Formula; Space group; Case; Method; Result
Y4CuTe; Pnma; (010) surface; ML-DFT-r2SCAN; surface energy 0.9 J/m2
Cs₆ZnAs₂Te; R3̄m, No. 166; -; ML-r²SCAN+rVV10; estimated band gap 1.1 eV